Estimated by a model fitted to DFT

monoclinic HfO2 (P21/c), Ti on Hf's site next to interstitial Cu / ML-predicted HSE (remark: shallow levels aren't counted) / transition level above valence band (+2/+1): 2.39 eV